formula	symmetry	functional	density [g/cm³]
SrRu<sub>2</sub>Ge<sub>2</sub>B	P4/mmm	ML-r2SCAN	7.5